crystal	symmetry	theory	remark	result
rhombohedral Y8As3PS4	No. 166	ML-r2SCAN meta-GGA	-	estimated band gap with spin-orbit coupling 0.0 eV
cubic MgTeF6	No. 225	ML-HSE06 hybrid DFT	-	refractive index 1.47
K5GeTaO2	P4/mmm	ML-r2SCAN+rVV10	-	cohesive energy with spin-orbit coupling 3.6 eV/atom
Zr6Ru5C	Ama2	ML-r2SCAN meta-GGA	-	absorption of a small sphere in water (400 to 700 nm) 11 μm²/μm³
orthorhombic BaSrMg10	No. 47	ML-r2SCAN meta-GGA	-	interband ε2 (1.5 eV) 26
monoclinic ScMn3RhSi4	No. 12	ML-r2SCAN+rVV10	-	largest atomic moment 2.6 μB
Ca6AgSn	I4/mmm	ML-r2SCAN meta-GGA	-	Poisson ratio 0.23
orthorhombic InFeAu13	No. 69	ML-r2SCAN meta-GGA	-	permittivity at 633 nm (ε2) 11
CoPtS4	C2/m	ML-r2SCAN+rVV10	-	unscreened plasma energy of free electrons 3.4 eV
tetragonal Y2Pd3AuAl4	No. 115	ML-r2SCAN meta-GGA	-	reflectance (dip in reflectance) 33 %
tetragonal Sm3Cr2BiO12	No. 141	ML-r2SCAN meta-GGA	4f moments left out	magnetisation 0.00 T
hexagonal Lu2Sb2Br2O5	No. 189	ML-r2SCAN + spin-orbit coupling	-	valence spin splitting 0.0 meV